Machine-learning estimates, not calculations

{"compound": "NdPt2 (110) covered by RuAl (110)", "method": "estimated r2SCAN+rVV10", "separation work [J/m²]": 3.38}
{"compound": "I41/amd Sn(100) on I-42d MgSiAs2(101)", "method": "estimated r2SCAN+rVV10", "remark": "this method failed a lab check: work of separation", "separation work [J/m²]": 0.88}
{"compound": "Pm-3n Nb3Au(100) on P63/mmc Lu(10-10)", "method": "estimated r2SCAN+rVV10", "separation work [J/m²]": 3.73}
{"compound": "TiO (201) covered by NbPd3 (001)", "method": "estimated r2SCAN+rVV10", "separation work [J/m²]": 3.19}
{"compound": "Nb3Sn (100) covered by TiB2 (0001)", "method": "estimated r2SCAN+rVV10", "separation work [J/m²]": 4.49}
{"compound": "Pnma ZrPtGe(001) on Fm-3m Al(110)", "method": "estimated r2SCAN+rVV10", "separation work [J/m²]": 3.31}
{"compound": "I4/mcm Ta2Ni(101) on Pm-3m LaSn3(100)", "method": "estimated r2SCAN+rVV10", "separation work [J/m²]": 3.2}
{"compound": "Ca (111)/SiO2 (100) (rutile structure)", "method": "estimated r2SCAN+rVV10", "remark": "this method failed a lab check: a work of adhesion's change between two substrates", "ideal work of separation (W_sep) [J/m²]": 1.02}
{"compound": "Ima2 Ba2In2O5(100) on I-4 ZnIn2Te4(100)", "method": "estimated r2SCAN+rVV10", "separation work [J/m²]": 1.32}
{"compound": "Cs2SnCl6 (111) covered by Nb3Au (100)", "method": "estimated r2SCAN+rVV10", "remark": "this method failed a lab check: work of separation", "separation work [J/m²]": 1.75}
{"compound": "Nb2Se3 (10-1) covered by V3Sn (110)", "method": "estimated r2SCAN+rVV10", "separation work [J/m²]": 2.87}
{"compound": "P63/mmc Co(0001) on P63/mmc K3P(0001)", "method": "estimated r2SCAN+rVV10", "remark": "this method failed a lab check: work of separation", "separation work [J/m²]": 0.7}
{"compound": "Fm-3m GeTe(100) on P-3m1 MgCl2(0001)", "method": "estimated r2SCAN+rVV10", "separation work [J/m²]": 0.2}
{"compound": "Cs2TeCl6 (110) covered by CdCN2 (01-12)", "method": "estimated r2SCAN+rVV10", "separation work [J/m²]": 0.33}
{"compound": "cubic HfO2 (110) covered by Li2S (111)", "method": "estimated r2SCAN+rVV10", "separation work [J/m²]": 1.38}
{"compound": "InSb (100) covered by Al (100)", "method": "estimated r2SCAN+rVV10", "remark": "this method failed a lab check: work of separation", "separation work [J/m²]": 1.34}
{"compound": "TbZn (110) covered by Cu3Au (100)", "method": "estimated r2SCAN+rVV10", "separation work [J/m²]": 2.88}
{"compound": "Ga (010)/HfGeO4 (112) (scheelite structure)", "method": "estimated r2SCAN+rVV10", "remark": "this method failed a lab check: a work of adhesion's change between two substrates", "ideal work of separation (W_sep) [J/m²]": 1.37}
{"compound": "CuGaS2 (101) covered by InF3 (01-12)", "method": "estimated r2SCAN+rVV10", "separation work [J/m²]": 0.88}
{"compound": "Fm-3m ScSb(100) on Im-3m Ir3Ge7(100)", "method": "estimated r2SCAN+rVV10", "separation work [J/m²]": 1.31}
{"compound": "Pm-3m TiIr3(110) on R-3m Sb(0001)", "method": "estimated r2SCAN+rVV10", "separation work [J/m²]": 2.59}
{"compound": "Im-3m Mo(110) on Pm-3n Mo3Ge(100)", "method": "estimated r2SCAN+rVV10", "separation work [J/m²]": 4.6}
{"compound": "Pca21 HfO2(100) on R-3m BaTiF6(10-10)", "method": "estimated r2SCAN+rVV10", "separation work [J/m²]": 1.29}
{"compound": "Cu (110) covered by Ru (10-10)", "method": "estimated r2SCAN+rVV10", "separation work [J/m²]": 3.79}
{"compound": "Nb2C (201) covered by Ta2C (10-10)", "method": "estimated r2SCAN+rVV10", "separation work [J/m²]": 6.22}
{"compound": "MgS (100) covered by monoclinic Al2O3 (100)", "method": "estimated r2SCAN+rVV10", "separation work [J/m²]": 0.35}
{"compound": "La2TiO5 (001) covered by CuAu3 (110)", "method": "estimated r2SCAN+rVV10", "remark": "this method failed a lab check: work of separation", "separation work [J/m²]": 1.36}
{"compound": "HfO2 (010) (Pbca) covered by HfMo2 (110)", "method": "estimated r2SCAN+rVV10", "remark": "this method failed a lab check: work of separation", "separation work [J/m²]": 2.67}
{"compound": "AlInN2 (010) [wurtzite (10-10)] covered by HfSi2 (010)", "method": "estimated r2SCAN+rVV10", "remark": "this method failed a lab check: work of separation", "separation work [J/m²]": 2.57}
{"compound": "CoAl (110)/CaZrO3 (001) (orthorhombic perovskite structure)", "method": "estimated r2SCAN+rVV10", "remark": "this method failed a lab check: a work of adhesion's change between two substrates", "ideal work of separation (W_sep) [J/m²]": 1.39}
{"compound": "P63/mcm Hf5Ge3(10-10) on Pm-3m TiIr3(110)", "method": "estimated r2SCAN+rVV10", "separation work [J/m²]": 5.65}
{"compound": "Ta (100) covered by Ti (10-10)", "method": "estimated r2SCAN+rVV10", "separation work [J/m²]": 4.44}